These calculated values have been blurred a little, so none is exact.

Using approximate r²SCAN+rVV10, we find that the work of separation for the sodium (110)–niobium nitride (110) (rock salt structure) interface is 1.69 J/m².
With exchange and correlation described by approximate HSE06, the binding energy (positive if they attract) (Fermi level at the valence band's top) for the (Se(Si)–N(i)) defect complex in silicon is 0.70 eV.
Entry for Al-vacancy-assisted migration of Al-site Zr in aluminum: approximate r2SCAN activation energy of diffusion = about 1.80 eV.
For reference, the approximate r2SCAN binding energy (positive if they attract) (C_Al(-2) + H_i(-1) → C_Al–H_i(-3)) for C on Al's site next to interstitial H in α-Al2O3 (R-3c) (remark: the host may rearrange around C_Al–H_i(-3); the host may rearrange around C_Al(-2)) is 3.59 eV.
For a hexagonal zinc sulfide (10-10) [4H polytype]/orthorhombic magnesium dititanate (001) junction, the work of separation expected from approximate r²SCAN+rVV10 is 0.83 J/m².
What does approximate HSE06 give for the migration barrier (in all three dimensions) of interstitial O diffusion in zinc-blende ZnS (No. 216, q=-2)? about 1.7 eV.
As for interstitial Sb diffusion in rhombohedral yttrium oxyfluoride (No. 166, q=-1) (remark: In r2SCAN the search met a form with two or more host atoms on other elements' sites, 1.8 eV under the path's top), the migration barrier (within the (0 0 1) plane) with approximate HSE06 comes out at 1.87 eV.
System: the B3 aluminum antimonide (110)/cubic indium arsenide (110) heterointerface; functional: approximate r²SCAN+rVV10 with HSE06 band edges; valence offset (film less substrate): about 0.05 eV.
